* HfS8W3 (P-6m2, hexagonal): ML-r2SCAN+rVV10 F_vib(100 K) 47 meV/atom
* As7Ni12O32P (P-1, triclinic): ML-r2SCAN+U F_vib(100 K) 75 meV/atom
* AlCrMg2O5 (I4/mcm, tetragonal): ML-r2SCAN+U F_vib(100 K) 79 meV/atom
* KMgAs (P4/nmm): ML-DFT-r2SCAN F_vib(100 K) 25 meV/atom
* B2NiO6Sn2 (P-1, triclinic): ML-r2SCAN+U+rVV10 F_vib(100 K) 85 meV/atom
* RhSi (Pm-3m): ML-DFT-r2SCAN F_vib(100 K) 35 meV/atom
* Ag2HgSe2SiTe2 (C2, monoclinic): ML-r2SCAN+rVV10 F_vib(100 K) 13 meV/atom
* BaMgNa2P2Se8 (P-3, trigonal): ML-DFT-r2SCAN F_vib(100 K) 23 meV/atom
* TaSbIrRuSe4 (C2): ML-r2SCAN+rVV10 F_vib(100 K) 26 meV/atom
* NiPdS2 (Pmmm, orthorhombic): ML-DFT-r2SCAN F_vib(100 K) 43 meV/atom
* chalcopyrite Ga0.5Al0.5P: ML-r2SCAN+rVV10 F_vib(100 K) 51 meV/atom
* F8Fe2W (P-1, triclinic): ML-r2SCAN+U+rVV10 F_vib(100 K) 47 meV/atom
* KAlH4P4O14 (P-1): ML-DFT-r2SCAN F_vib(100 K) 131 meV/atom
* C7Ca8Ge6O14Pb4 (P-1, triclinic): ML-r2SCAN+U F_vib(100 K) 65 meV/atom
* Al3Nb6Ru6Sb11Th6 (P1, triclinic): ML-DFT-r2SCAN F_vib(100 K) 24 meV/atom
* CoPd (Pm-3m, cubic): ML-DFT-r2SCAN F_vib(100 K) 25 meV/atom